Neural-network predictions for known or invented materials (not simulated directly)

We ran ML-r²SCAN on CaMg2Au8 (C2/m) and found that its plasma frequency is 5.5 eV.
We ran ML-r²SCAN on Mn2Ni (I4/mcm, tetragonal) and found that its plasma frequency is 2.9 eV.
When Fe3Co12Ni3Pd2Ru (Cm, monoclinic) is calculated with ML-r²SCAN, the plasma frequency is 4.9 eV.
When ScHf2Ni4Zn (R-3m, rhombohedral) is calculated with ML-r²SCAN, the plasma frequency is 4.3 eV.
When WRh3Zn2 (Cmmm, orthorhombic) is calculated with ML-r²SCAN, the plasma frequency is 3.7 eV.
We ran ML-r²SCAN on Gd2Pd2In (P4/mbm) and found that its plasma frequency is 3.6 eV.
When Ti4Zn3Al2 (C2/m, monoclinic) is calculated with ML-r²SCAN, the plasma frequency is 2.4 eV.
We ran ML-r²SCAN on Pr2Pt3Al4Si2 (Cmmm, orthorhombic) and found that its plasma frequency is 4.5 eV.
We ran ML-r²SCAN on Hf4InCuAu4 (Pm) and found that its plasma frequency is 2.8 eV.
When BaGaAl (Cm, monoclinic) is calculated with ML-r²SCAN, the plasma frequency is 2.5 eV.
When Ga3AgMo3Pd4Au (I4_1/amd, tetragonal) is calculated with ML-r²SCAN, the plasma frequency is 3.9 eV.
We ran ML-r²SCAN, from the Fermi surface on Ti4Pt5Pd (P4/m, tetragonal) and found that its mean plasma frequency is 3.1 eV.
When NdYCo4B8Os4 (P42/n) is calculated with ML-r²SCAN, the plasma frequency is 1.7 eV.
When Ca3Zn9Ga3Co8Pd9 (C2/m) is calculated with ML-r²SCAN, the plasma frequency is 3.3 eV.
We ran ML-r²SCAN on ScMg2Pd6 (P6/mmm, hexagonal) and found that its plasma frequency is 4.6 eV.
When Ta6In5Pb3C6 (P2_1/m, monoclinic) is calculated with ML-r²SCAN, the plasma frequency is 3.9 eV.
When Pd5Ir (Amm2, orthorhombic) is calculated with ML-r²SCAN, the plasma frequency is 5.0 eV.
We ran ML-r²SCAN on Ba6Nd2Ga4Ni11 (Cmcm, orthorhombic) and found that its plasma frequency is 1.9 eV.
When CaY4AgSiBi (Fmmm, orthorhombic) is calculated with ML-r²SCAN, the plasma frequency is 1.8 eV.
When YCo2GaC (Cmcm, orthorhombic) is calculated with ML-r²SCAN, the plasma frequency is 2.9 eV.
When Mg2TiSn6Pd10 (I-4m2, tetragonal) is calculated with ML-r²SCAN, the plasma frequency is 4.1 eV.
When Ga24BMo24C7 (P63/m) is calculated with ML-r²SCAN, the plasma frequency is 2.0 eV.
When La2AuZn4Al3 (P-4m2, tetragonal) is calculated with ML-r²SCAN, the plasma frequency is 4.5 eV.
We ran ML-r²SCAN on Pd6Ag2B (Fm-3m, cubic) and found that its plasma frequency is 4.8 eV.
We ran ML-r²SCAN on PrRh4As12 (Im-3) and found that its plasma frequency is 2.3 eV.
When TiGa2Ag (I-4m2) is calculated with ML-r²SCAN, the plasma frequency is 4.0 eV.
When YMg6Ti (I-42d, tetragonal) is calculated with ML-r²SCAN, the plasma frequency is 2.6 eV.
We ran ML-r²SCAN on Y7Ru2Se2 (Imm2, orthorhombic) and found that its plasma frequency is 1.4 eV.
We ran ML-r²SCAN on Mg6Pd5Au (Cmmm, orthorhombic) and found that its plasma frequency is 7.0 eV.
When Ti5CoPd4 (Pmm2) is calculated with ML-r²SCAN, the plasma frequency is 3.0 eV.
When MgZnGaAl2 (I4mm, tetragonal) is calculated with ML-r²SCAN, the plasma frequency is 6.6 eV.
When Mg3Sn2B3Au (Cc, monoclinic) is calculated with ML-r²SCAN, the plasma frequency is 3.9 eV.